# Output of a DFT surrogate

Calculations on monoclinic SrMg₅Te₆ (strontium magnesium telluride) in C2/m with ML-r2SCAN meta-GGA yield a Fröhlich coupling constant α for electrons of 1.19.
Calculations on Rb2KInF6 in P21/c with ML-r2SCAN meta-GGA yield a Fröhlich coupling constant α for electrons of 5.7.
Calculations on hexagonal ordered GeTe₀.₂₅Se₀.₇₅ in P6₃mc with ML-r2SCAN+rVV10 and r2SCAN yield a Fröhlich coupling constant α for electrons of 0.280.
Calculations on scheelite-type BiLiF₄ with ML-r2SCAN meta-GGA yield a Fröhlich coupling constant α for electrons of 6.8.
Calculations on monoclinic BaAl₂Zr₂O₈ (barium aluminum zirconium oxide) in P2/c with ML-r2SCAN meta-GGA yield a Fröhlich coupling constant α for electrons of 5.8.
Calculations on triclinic AgCdGe₂I₃O₁₃ in P1̄ with ML-r2SCAN meta-GGA yield a Fröhlich coupling constant α for electrons of 3.00.
With ML-r2SCAN meta-GGA, we obtain for monoclinic lutetium niobate in P2/c a Fröhlich coupling constant α for electrons of 3.64.
Calculations on monoclinic cesium sulfamate in C2/c with ML-r2SCAN meta-GGA yield a Fröhlich coupling constant α for electrons of 4.1.
With ML-r2SCAN+rVV10 and r2SCAN, we obtain for SbIO3 in P21/c a Fröhlich coupling constant α for electrons of 2.75.
With ML-r2SCAN+rVV10 and r2SCAN, we obtain for rhombohedral Bi₂PbPo₄ in R3̄m a Fröhlich coupling constant α for electrons of 0.199.
With ML-r2SCAN meta-GGA, we obtain for rhombohedral SiBPN₄ in R3 a Fröhlich coupling constant α for electrons of 1.72.
Calculations on AgMg2InTe4 in P2/c with ML-r2SCAN+rVV10 and r2SCAN yield a Fröhlich coupling constant α for electrons of 0.55.
With ML-r2SCAN+rVV10 and r2SCAN, we obtain for orthorhombic In₂PrLiTe₃Se₄ in Pmna a Fröhlich coupling constant α for electrons of 0.86.
Calculations on monoclinic Al₂Na₂O₃F₂ in C2/m with ML-r2SCAN meta-GGA yield a Fröhlich coupling constant α for electrons of 3.35.
Calculations on cubic TiRhSb (titanium rhodium antimonide) in F4̄3m with ML-r2SCAN meta-GGA yield a Fröhlich coupling constant α for electrons of 0.357.
With ML-r2SCAN meta-GGA, we obtain for YNb3O9 in C2 a Fröhlich coupling constant α for electrons of 2.65.
With ML-r2SCAN meta-GGA, we obtain for BaTiGe3O9 in P-6c2 a Fröhlich coupling constant α for electrons of 5.3.
Calculations on rhombohedral Bi₃InS₆ (bismuth indium sulfide) in R3̄ with ML-r2SCAN+rVV10 and r2SCAN yield a Fröhlich coupling constant α for electrons of 1.01.
With ML-r2SCAN meta-GGA, we obtain for orthorhombic Na₂MgF₄ (sodium magnesium fluoride) in Pbam a Fröhlich coupling constant α for electrons of 4.4.
With ML-r2SCAN+rVV10 and r2SCAN, we obtain for Ba3Sb2O in Pbam a Fröhlich coupling constant α for electrons of 1.47.
With ML-r2SCAN meta-GGA, we obtain for orthorhombic V₆SrBSbO₁₁ in Pnma a Fröhlich coupling constant α for electrons of 2.44.
Calculations on monoclinic potassium zinc phosphate in P2₁ with ML-r2SCAN meta-GGA yield a Fröhlich coupling constant α for electrons of 3.42.
With ML-r2SCAN meta-GGA, we obtain for monoclinic InAlNb₂Mg₄O₁₂ in P2₁/c a Fröhlich coupling constant α for electrons of 3.59.
With ML-r2SCAN meta-GGA, we obtain for Y4In2O9 in Cmcm a Fröhlich coupling constant α for electrons of 1.84.